Machine-learning estimates, not calculations

ML-HSE run on ferroelectric orthorhombic HfO₂, interstitial oxygen neighboring a hafnium-site vacancy (Oᵢ–V(Hf)) finished: pair binding energy (V(Hf)⁴⁻ + Oᵢ²⁻ ⇌ (V(Hf)–Oᵢ)⁶⁻, isolated defects minus complex) = -0.18 eV
surrogate HSE run on hexagonal La₂O₃, titanium at the lanthanum position neighboring germanium at the lanthanum position (TiLa–GeLa) finished: pair binding energy (Ge(La)⁻ + Ti(La)⁺ ⇌ (Ge(La)–Ti(La))⁰, isolated defects minus complex) = 0.47 eV